{"compound": "La2NdSc3Cr2B16", "space_group": "Fdd2, #43", "method": "ML-r2SCAN meta-GGA", "reflectance (λ = 550 nm) [%]": 45}
{"compound": "Ba2Rh2Ge", "space_group": "C2/c, #15", "method": "ML-r2SCAN meta-GGA", "reflectance (λ = 550 nm) [%]": 50}
{"compound": "Mn2FeRh2IrNb2", "space_group": "P-4m2", "method": "ML-r2SCAN meta-GGA", "reflectance (λ = 550 nm) [%]": 54}
{"compound": "Zr6C4Sb", "space_group": "Cmcm, #63", "method": "ML-r2SCAN meta-GGA", "reflectance (λ = 550 nm) [%]": 43}
{"compound": "La2LiP", "space_group": "Amm2, #38", "method": "ML-r2SCAN meta-GGA", "reflectance (λ = 550 nm) [%]": 39}
{"compound": "La2VC2", "space_group": "P42/mnm", "method": "ML-r2SCAN meta-GGA", "reflectance (λ = 550 nm) [%]": 44}
{"compound": "SnAl14Si", "space_group": "Amm2, #38", "method": "ML-r2SCAN meta-GGA", "reflectance (λ = 550 nm) [%]": 92}
{"compound": "SrGe6", "space_group": "Cmcm, #63", "method": "ML-r2SCAN meta-GGA", "reflectance (λ = 550 nm) [%]": 54}
{"compound": "FrNb5P2Ru2Rh", "space_group": "I-43m, #217", "method": "ML-r2SCAN meta-GGA", "reflectance (λ = 550 nm) [%]": 54}
{"compound": "YSc", "space_group": "P4/nmm, #129", "method": "ML-r2SCAN meta-GGA", "reflectance (λ = 550 nm) [%]": 50}
{"compound": "Sr2ZnCuNi3Sn", "space_group": "P2/m, #10", "method": "ML-r2SCAN meta-GGA", "reflectance (λ = 550 nm) [%]": 53}
{"compound": "TiCo4Cu", "space_group": "F-43m", "method": "ML-r2SCAN meta-GGA", "reflectance (λ = 550 nm) [%]": 58}
{"compound": "BaZn2InSn", "space_group": "P4/nmm, #129", "method": "ML-r2SCAN meta-GGA", "reflectance (λ = 550 nm) [%]": 54}
{"compound": "Mg2Ni9RuAu4O28", "space_group": "Pmm2, #25", "method": "ML-r2SCAN+U", "reflectance (λ = 550 nm) [%]": 30}
{"compound": "Mg2RhAgSb2", "space_group": "P21/m, #11", "method": "ML-r2SCAN+rVV10", "reflectance (λ = 550 nm) [%]": 34}
{"compound": "SrNi4GeP2", "space_group": "P4/mmm, #123", "method": "ML-r2SCAN meta-GGA", "reflectance (λ = 550 nm) [%]": 53}
{"compound": "NdAl2C2", "space_group": "P4/mbm", "method": "ML-r2SCAN meta-GGA", "reflectance (λ = 550 nm) [%]": 28}
{"compound": "CaAu3Ga", "space_group": "P63/m", "method": "ML-r2SCAN meta-GGA", "reflectance (λ = 550 nm) [%]": 68}
{"compound": "YLaSb2", "space_group": "R-3m, #166", "method": "ML-r2SCAN meta-GGA", "reflectance (λ = 550 nm) [%]": 37}
{"compound": "NiAgAuZn", "space_group": "I-4m2, #119", "method": "ML-r2SCAN meta-GGA", "reflectance (λ = 550 nm) [%]": 60}
{"compound": "LuRu2Cr2", "space_group": "I4/mmm, #139", "method": "ML-r2SCAN meta-GGA", "reflectance (λ = 550 nm) [%]": 58}
{"compound": "Ba2Pt6BAs", "space_group": "R-3m", "method": "ML-r2SCAN meta-GGA", "reflectance (λ = 550 nm) [%]": 51}
{"compound": "Y5Al7Ga2Pd6", "space_group": "Cccm", "method": "ML-r2SCAN meta-GGA", "reflectance (λ = 550 nm) [%]": 53}
{"compound": "InFe4P12", "space_group": "Im-3, #204", "method": "ML-r2SCAN meta-GGA", "reflectance (λ = 550 nm) [%]": 46}
{"compound": "HoCu4Pt", "space_group": "F-43m", "method": "ML-r2SCAN meta-GGA", "reflectance (λ = 550 nm) [%]": 52}
{"compound": "Sc2AlBiRh4", "space_group": "R-3m, #166", "method": "ML-r2SCAN meta-GGA", "reflectance (λ = 550 nm) [%]": 45}
{"compound": "PtGe3P2", "space_group": "I4/mmm, #139", "method": "ML-r2SCAN meta-GGA", "reflectance (λ = 550 nm) [%]": 53}
{"compound": "Sr3Ag4Ge4", "space_group": "Cmmm, #65", "method": "ML-r2SCAN meta-GGA", "reflectance (λ = 550 nm) [%]": 39}
{"compound": "Nb6S2N", "space_group": "R-3m, #166", "method": "ML-r2SCAN meta-GGA", "reflectance (λ = 550 nm) [%]": 58}
{"compound": "ScIn5Ga4", "space_group": "P4/mmm, #123", "method": "ML-r2SCAN meta-GGA", "reflectance (λ = 550 nm) [%]": 82}
{"compound": "Ag6PdAl", "space_group": "P-6m2, #187", "method": "ML-r2SCAN meta-GGA", "reflectance (λ = 550 nm) [%]": 76}
{"compound": "Ca5Pd6", "space_group": "Immm, #71", "method": "ML-r2SCAN meta-GGA", "reflectance (λ = 550 nm) [%]": 53}